ML estimates for materials that may not exist (not simulated directly):

ML-r²SCAN run on Ca2MgSc3Ga4 (space group P-4m2) finished: hyperbolic bandwidth = 0.000 eV
ML-r²SCAN run on Nb3 Pt2 (space group #127) finished: hyperbolic bandwidth = 0.000 eV
ML-r²SCAN run on Ba2 Sr3 (space group #166) finished: hyperbolic bandwidth = 0.000 eV
ML-r²SCAN run on Co1 Mn1 Ni2 Si2 (space group #69) finished: hyperbolic bandwidth = 0.000 eV
ML-r2SCAN+rVV10 run on Sr2Au2Bi (space group P4/mbm) finished: hyperbolic bandwidth = 0.000 eV
ML-r²SCAN run on Ca1 Ge8 La8 Si8 Ti16 Y7 (space group #25) finished: hyperbolic bandwidth = 0.000 eV
ML-r²SCAN run on Fe4 Ge1 In1 Sc2 (space group #38) finished: hyperbolic bandwidth = 0.000 eV
ML-r²SCAN run on Cu1 Ga4 Pd1 Sc2 (space group #38) finished: hyperbolic bandwidth = 0.000 eV
ML-r²SCAN run on P4 Rh2 Zn1 (space group #12) finished: hyperbolic bandwidth = 0.000 eV
ML-r²SCAN run on Hf1 Ru3 Ta2 (space group #65) finished: hyperbolic bandwidth = 0.000 eV
ML-r2SCAN+rVV10 run on Bi3 Ca1 Se6 (space group #11) finished: hyperbolic bandwidth = 0.003 eV
ML-r²SCAN run on Ag1 Si1 Sr2 (space group #11) finished: hyperbolic bandwidth = 0.001 eV
ML-r²SCAN run on Al2 Ga1 Ir2 Pt1 Zr3 (space group #38) finished: hyperbolic bandwidth = 0.026 eV
ML-r²SCAN run on SrRhIrP2 (space group I-4m2) finished: hyperbolic bandwidth = 0.000 eV
ML-r²SCAN run on Ca2 Cu3 In6 Nb9 (space group #66) finished: hyperbolic bandwidth = 0.000 eV
ML-r²SCAN run on Ba4ScGa5 (space group P4/mmm) finished: hyperbolic bandwidth = 0.000 eV
ML-r²SCAN run on As2 C1 S3 Ta6 (space group #12) finished: hyperbolic bandwidth = 0.001 eV
ML-r²SCAN run on YbNiBi (space group Pnma) finished: hyperbolic bandwidth = 0.000 eV
ML-r²SCAN run on Bi1 Ni4 Pd2 Sb3 (space group #115) finished: hyperbolic bandwidth = 0.000 eV
ML-r²SCAN run on Fe4 Ti1 Zr5 (space group #123) finished: hyperbolic bandwidth = 0.000 eV
ML-r²SCAN run on TaPtAl (space group I4mm) finished: hyperbolic bandwidth = 0.000 eV
ML-r²SCAN run on Nb3 Pd2 (space group #164) finished: hyperbolic bandwidth = 0.000 eV
ML-r²SCAN run on Ag4 Ca2 Co1 Sr1 (space group #166) finished: hyperbolic bandwidth = 0.000 eV
ML-r²SCAN run on Al5 Co1 Y1 (space group #191) finished: hyperbolic bandwidth = 0.000 eV